Within ML-DFT (r2SCAN), Ni<sub>13</sub>Ca<sub>4</sub>C<sub>4</sub> (space group Cmmm) is found to have a bulk modulus of 141 GPa.